Surrogate-model predictions

Q: What does ML-r2SCAN+rVV10 give for cubic MgPd(100)/orthorhombic Nb₃B₄(001)?
A: The interfacial work of separation is 4.68 J/m².